Surrogate-model predictions (not calculations)

At the ML-DFT (r2SCAN) level, PdBaO2 (Cmcm, orthorhombic) shows a highest longitudinal phonon frequency at gamma of 604 cm-1.
At the ML-r²SCAN+rVV10 level, ZnRb2Cl4 (P6322, hexagonal) shows a highest longitudinal phonon frequency at gamma of 329 cm-1.
At the ML-r²SCAN+U level, FeRbO2 (P4/nmm, tetragonal) shows a highest longitudinal phonon frequency at gamma of 743 cm-1.
According to ML-DFT (r2SCAN), ScLiS2 (R-3m, rhombohedral) has a highest longitudinal phonon frequency at gamma of 413 cm-1.
According to ML-r²SCAN+U, HgCdCr2O8 (Cmcm, orthorhombic) has a highest longitudinal phonon frequency at gamma of 1010 cm-1.
At the ML-r²SCAN+rVV10 level, In2HgS4 (I-42m, tetragonal) shows a highest longitudinal phonon frequency at gamma of 340 cm-1.
At the ML-r²SCAN+rVV10 level, Gd(OH)2Cl (Pnma) shows a highest longitudinal phonon frequency at gamma of 3778 cm-1.
At the ML-DFT (r2SCAN) level, YBS3 (Pna21, orthorhombic) shows a highest longitudinal phonon frequency at gamma of 912 cm-1.
According to ML-r²SCAN+rVV10, MgHgZn2S4 (I-4) has a highest longitudinal phonon frequency at gamma of 384 cm-1.
At the ML-DFT (r2SCAN) level, La2CdO4 (Fd-3m, cubic) shows a highest longitudinal phonon frequency at gamma of 537 cm-1.
At the ML-DFT (r2SCAN) level, NiInAlO4 (P2221) shows a highest longitudinal phonon frequency at gamma of 762 cm-1.
At the ML-r²SCAN+rVV10 level, ZnMgSeS (P1, triclinic) shows a highest longitudinal phonon frequency at gamma of 385 cm-1.
According to ML-DFT (r2SCAN), Na4K6Se10O25 (P21/m, monoclinic) has a highest longitudinal phonon frequency at gamma of 889 cm-1.
According to ML-DFT (r2SCAN), CaP2O6 (P63/mcm, hexagonal) has a highest longitudinal phonon frequency at gamma of 1250 cm-1.
At the ML-DFT (r2SCAN) level, Sr2OF2 (P42/nmc) shows a highest longitudinal phonon frequency at gamma of 473 cm-1.
At the ML-DFT (r2SCAN) level, MgLaSrAsO6 (R3, rhombohedral) shows a highest longitudinal phonon frequency at gamma of 752 cm-1.